Zn11Ge10N20OLiF (Imm2, No. 44) by ML-r²SCAN+rVV10 => K0 173 GPa
La2Sr2Ge (Fdd2, No. 43) by ML-r2SCAN => K0 23.4 GPa